crystal	space group	case	method	ionisation energy [eV]
LuCuHfS$_{4}$(100) slab	No. 91	from the bulk band edges	ML-r2SCAN+rVV10	5.46
Sr4TeSe3	P2/c	(001) surface, from the bulk band edges	ML-DFT (r2SCAN)	4.70
InGaSe$_{3}$(20$\bar{1}$) slab	No. 12	from the bulk band edges	ML-r2SCAN+rVV10	5.88
HfNAt	Pmmn	(010) surface, from the bulk band edges	ML-hybrid DFT (HSE06)	5.48